According to ML-DFT (r2SCAN), SbAu5Zn8 [I-4] has a states at the Fermi level of 0.25 per eV per atom.